# A fitted model's guesses for possibly hypothetical materials (not calculations)

amorphous Ge₀.₀₉As₀.₅₂Te₀.₁₂Se₀.₂₇; an ML model of a learned potential; ρ_mass 4.57 g/cm3
NaPb2F5 in Immm; ML-DFT (r2SCAN); formation energy -2.60 eV atom⁻¹